{"compound": "intermetallic Ag₄MgAl₂", "space_group": "No. 166", "method": "ML-r2SCAN", "CIELAB lightness L*": 84.1}